ML estimates for real and hypothetical materials (not first-principles results)

| Formula | Space group | Functional | Electron effective mass [electron masses] |
|---|---|---|---|
| Mg2MoO4(TeO3) | P21, no. 4 | ML-DFT-r2SCAN | 5.2 |
| C7H6ClFN2S | P-1, no. 2 | ML-r2SCAN+rVV10 | 5.2 |
| SrSc2TiS6 | P21/c, no. 14 | ML-DFT-r2SCAN | 2.43 |
| CaSnF6 | R-3 | ML-r2SCAN+rVV10, without spin-orbit coupling, over all directions | 0.71 |
| Na2PuCu2S4 | C2/m, no. 12 | ML-DFT-r2SCAN | 8.8 |
| Na11Cd2Sb5 | P-1, no. 2 | ML-r2SCAN+rVV10 | 0.146 |
| RbLa(CO3)2 | C2/c | ML-DFT-r2SCAN | 2.9 |
| CuMgV2O6 | Pna21 | ML-r2SCAN+U | 5.0 |
| Ca3CdCl8 | R-3m, no. 166 | ML-r2SCAN+rVV10 | 0.62 |
| SiGe3Te2Se6 | Fddd, no. 70 | ML-r2SCAN+rVV10 | 0.55 |
| La2GeBrCl | P3m1, no. 156 | ML-r2SCAN+rVV10 | 0.41 |
| Cs4La3YO8 | R-3m, no. 166 | ML-DFT-r2SCAN | 0.58 |
| ZrO(NO2)2 | P21/m, no. 11 | ML-r2SCAN+rVV10 | 3.5 |
| Sr3TeO6 | R-3 | ML-DFT-r2SCAN | 0.50 |
| PdTiO4 | I-4m2, no. 119 | ML-DFT-r2SCAN | 0.58 |
| Mg30CoGeO32 | P4/mmm, no. 123 | ML-r2SCAN+U | 19.1 |
| ScPSe3S | P1, no. 1 | ML-r2SCAN+rVV10 | 0.79 |
| In3AlTe6 | P21/m | ML-r2SCAN+rVV10 | 0.33 |
| KAsTeO6 | P312 | ML-DFT-r2SCAN | 0.57 |
| H2Si2C2O | P-3m1 | ML-DFT-r2SCAN | 0.60 |
| C6H13NO4 | P1, no. 1 | ML-DFT-r2SCAN | 5.0 |
| RbLiFe2I8 | P-3, no. 147 | ML-r2SCAN+U+rVV10 | 13.1 |
| Cu3HfTe3I | R3m, no. 160 | ML-r2SCAN+rVV10 | 0.97 |
| NaMgAl2CdF11 | Pnma, no. 62 | ML-DFT-r2SCAN | 0.65 |
| MgCr2SiAs2O10 | P212121, no. 19 | ML-r2SCAN+U | 4.1 |
| C16H8Ag2F6N2O4 | I41/a, no. 88 | ML-r2SCAN+rVV10 | 5.6 |
| Na2GaBS4 | Pc, no. 7 | ML-DFT-r2SCAN | 1.02 |
| Bi2SnTe4 | Pnma, no. 62 | ML-r2SCAN+rVV10 | 0.243 |
| Cs2KTiO4 | Cc, no. 9 | ML-r2SCAN+U | 9.7 |
| Sr2ZrAl4N2O13 | I4/mmm | ML-r2SCAN+rVV10 | 6.6 |
| Mg4Ti3Sn3Mo2O18 | I-4, no. 82 | ML-DFT-r2SCAN | 4.0 |
| Ba4Li3CaRhF16 | R-3, no. 148 | ML-DFT-r2SCAN | 21.0 |